Approximate values from a learned model for materials that may not exist (not calculations)

[ML-r2SCAN meta-GGA] non-crystalline (TiO₂)₀.₇₉₅(B₂O₃)₀.₁₆₃(Al₂O₃)₀.₀₄₂ (remark: a learned potential made the glass): low-frequency dielectric constant = 18.5